amorphous B39Si37Y24 oxynitride with 20% N / ML-r2SCAN+rVV10 (remark: a learned potential made the glass) / density 3.15 g/cm³
trigonal LaSi2 (P-3m1), (11-20) facet / ML-DFT-r2SCAN / work function 3.54 eV
orthorhombic CuNbS3 (Pnma), Zn at the Cu position / ML-r2SCAN with HSE06 band edges (remark: further charges may be stable) / transition level above valence band (+1/0) 0.87 eV
RuAl contact to AlN(000-1) / ML-r2SCAN with HSE06 band edges (remark: this method failed a lab check) / electron barrier 2.84 eV
orthorhombic Ca2Hf3Ta2N7 (Cmcm) / ML-DFT-r2SCAN / bulk modulus 232 GPa
CdZnTe2(112) (P-4m2) [zincblende (110)]/LiScO2(01-12) (R-3m) junction / ML-r2SCAN+rVV10 with HSE06 band edges / valence offset (film less substrate) 2.37 eV
crystalline Pb3W on a-Al2O3, with 7 O/nm² at the interface / ML-DFT-r2SCAN (remark: a learned potential made the glass; this method failed a lab check) / effective work function 4.70 eV
triclinic Sr6ZnCo5Si6O24 (P1) / ML-r2SCAN+U / mean electron effective mass 0.66 electron masses
Fm-3m HfN(100) on P4/nmm LaSF(001) / ML-r2SCAN+rVV10 (remark: this method failed a lab check) / work of separation 1.23 J/m²
CsH2Br3O9 (P1), N on O's site / ML-r2SCAN with HSE06 band edges (remark: further charges may be stable) / transition level above valence band (0/-1) 2.56 eV
CsO(010) (Immm) deposited on ZrS2(0001) (P-3m1) / ML-r2SCAN+rVV10 (remark: this method failed a lab check) / work of separation 0.56 J/m²
triclinic Na3Ga(PO4)2 (P-1), (0 1 0) facet / ML-DFT-r2SCAN / surface energy 0.52 J/m²
tetragonal Be2SnO4 (I41/amd) / ML-DFT-r2SCAN / formation energy -2.35 eV per atom
tetragonal Rh3MoO7 (I-4m2) / ML-DFT-HSE06 / predicted band gap 0.06 eV
hexagonal Sc3AlN4 (P63mc), N antisite on the Al site / ML-DFT-HSE06 (remark: further charges may be stable) / transition level above valence band (0/-1) 1.84 eV
orthorhombic MgZr4N5 (Immm) / ML-r2SCAN, quasi-harmonic to first order / mean linear thermal expansion at 300 K by r2SCAN 7.2 10⁻⁶/K
Ga0.375In0.625P/Al0.9375In0.0625P on a (001) GaP substrate / ML-HSE06 + SOC (remark: this method failed a lab check) / hole barrier from the first layer into the second 0.74 eV
monoclinic C2H8NO5P (P21/c) / ML-r2SCAN+rVV10 (remark: without LO-TO splitting) / highest zone-center phonon frequency 3467 cm⁻¹
tetragonal Li4Pd3As (I4/mmm), (1 1 0) facet / ML-DFT-r2SCAN / surface energy 0.86 J/m²
rhombohedral USi (R-3), (10-10) facet / ML-r2SCAN+rVV10 / work function 3.47 eV
amorphous Ge23Sb15Se62 / an ML model of a learned potential / density 4.51 g/cm³
amorphous Al54Ge35Y11 oxide / an ML model of a learned potential / density 3.54 g/cm³
monoclinic DyScB4 (Pc) / ML-DFT-r2SCAN / resistivity at 300 K 18.4 μΩ cm
CsMo6Te7 (R-3), (11-20) surface / ML-RPBE / surface energy 0.07 J/m²